crystal, symmetry, case, method, remark, result
Ru(10-10)/monolayer PtTe₂, -, -, ML-r²SCAN+rVV10, -, unrelaxed work of separation 2.34 J/m²
rhombohedral Ni₄MnTi₂BaSb₆, "R3m, rhombohedral", -, ML-r2SCAN, -, predicted band gap 0.00 eV
Nb₀.₅₁Zr₀.₄₉ glass, -, -, ML-r2SCAN, a learned potential made the glass, formation energy 0.18 eV/atom
tetragonal ordered TlK₀.₂₅Rb₀.₇₅F₃, "I4/mmm, tetragonal", -, ML-r2SCAN, -, predicted band gap 2.56 eV
amorphous Hf₀.₇₁La₀.₁₇B₀.₁₂Ox, -, -, ML-r²SCAN+rVV10, a learned potential made the glass, Young's modulus 123 GPa
tetragonal Bi₂Ac₄O, "I4/mmm, tetragonal", -, ML-r2SCAN, -, bulk modulus 53 GPa
cubic Nb₄In₂SbPt, "Pm-3, cubic", -, ML-r2SCAN, -, predicted band gap 0.00 eV
K-doped Mo at 900 K, -, -, ML-r2SCAN, -, free energy of segregation to grain boundaries -2.24 eV
monoclinic TaBaRbS₄, "Pc, monoclinic", -, ML-r2SCAN, -, bulk modulus 21.1 GPa
tetragonal Y₂PbS₄, "I4/m, tetragonal", -, ML-r2SCAN, -, hole mass 0.85 m_e
BaRu(SeO4)2, C2/m, -, ML-HSE06, -, predicted band gap 2.63 eV
orthorhombic Ir₅NiCo₅Ga₁₀Zn, "Immm, orthorhombic", -, "ML-r²SCAN, quasi-harmonic to first order", -, mean linear thermal expansion at 300 K by r2SCAN 11.1 10⁻⁶/K
orthorhombic Ag₂GeSe₂S, "Cmc2₁, orthorhombic", interstitial Li, "an ML model of the study of a defect (r²SCAN+rVV10, against HSE06's band edges)", further charges may be stable, "defect's formation energy in mid-gap, under the growth that favours it 0.62 eV"
WIr₃ on top of Ge(111), -, -, ML-r2SCAN, -, interface energy 1.09 J/m²
amorphous Hf72Fe28 oxide, -, -, ML-r²SCAN+rVV10, a learned potential made the glass, formation energy -3.35 eV/atom
(20-1)-oriented monoclinic Ru₃Ge surface, "C2/m, monoclinic", -, "ML-BEEF-vdW, on RPBE's structures", -, adsorption energy of OH by BEEF-vdW 0.01 eV